Estimates for ideal, clean interfaces

With ML-r2SCAN+rVV10, we obtain for a film of hexagonal Zr5Al3C(10-10) on orthorhombic ZrGe2(021) a work of separation of 2.9 J/m².